| compound | functional | remark | electron injection barrier [eV] |
|---|---|---|---|
| Mg2Au deposited on GaN (0001) | ML-r²SCAN with HSE06 band edges | this method failed a lab check | 1.1 |
| Rh on β-Ga2O3(-201) | ML-r²SCAN with HSE06 band edges | this method failed a lab check | 1.1 |
| ScZn deposited on AlSb (110) | ML-r²SCAN with HSE06 band edges | this method failed a lab check | 0.7 |
| RhSn2 deposited on SiGe (100) | ML-r²SCAN with HSE06 band edges | this method failed a lab check | 0.8 |
| ScRh deposited on diamond (100) | ML-r²SCAN with HSE06 band edges | this method failed a lab check | 4.3 |
| CoSi on GaN(10-10) | ML-r²SCAN with HSE06 band edges | this method failed a lab check | 0.8 |
| Ni2Si on O-terminated diamond(111) | ML-r²SCAN with HSE06 band edges | this method failed a lab check | 3.3 |
| Nb3Sb deposited on CdSe (000-1) | ML-r²SCAN with HSE06 band edges | this method failed a lab check | 0.2 |
| TaS2 deposited on diamond (100) | ML-r²SCAN with HSE06 band edges | this method failed a lab check | 3.7 |
| NiB deposited on CdSe (0001) | ML-r²SCAN with HSE06 band edges | this method failed a lab check | -0.1 |
| TiSb2 deposited on H-terminated diamond (111) | ML-r²SCAN with HSE06 band edges | this method failed a lab check | 4.8 |
| YCo5 on Ga2AsP(001) | ML-r²SCAN with HSE06 band edges | this method failed a lab check | 0.9 |
| Pt7Cu deposited on AlGaN2 (000-1) | ML-r²SCAN with HSE06 band edges | this method failed a lab check | 2.2 |
| Zr2Si on diamond(111) | ML-r²SCAN with HSE06 band edges | this method failed a lab check | 4.1 |
| Y3Ge5 deposited on Ga2AsP (001) | ML-r²SCAN with HSE06 band edges | this method failed a lab check | 0.8 |
| Ta2Si deposited on β-Ga2O3 (001) | ML-r²SCAN with HSE06 band edges | this method failed a lab check | 0.1 |
| HfPd3 deposited on c-BN (110) | ML-r²SCAN with HSE06 band edges | this method failed a lab check | 2.8 |
| Ta3Sn deposited on Ge (100) | ML-r²SCAN with HSE06 band edges | this method failed a lab check | 0.6 |
| TiOs deposited on diamond (110) | ML-r²SCAN with HSE06 band edges | this method failed a lab check | 4.3 |
| IrO2 on AlSb(110) | ML-r²SCAN with HSE06 band edges | this method failed a lab check | 1.4 |
| La deposited on ZnO (0001) | ML-r²SCAN with HSE06 band edges | this method failed a lab check | -0.1 |
| ZrCu5 deposited on Si (100) | ML-r²SCAN with HSE06 band edges | this method failed a lab check | 0.3 |
| MgAg deposited on SiGe (110) | ML-r²SCAN with HSE06 band edges | this method failed a lab check | 0.7 |
| Mo3Si deposited on AlGaN2 (000-1) | ML-r²SCAN with HSE06 band edges | this method failed a lab check | 1.5 |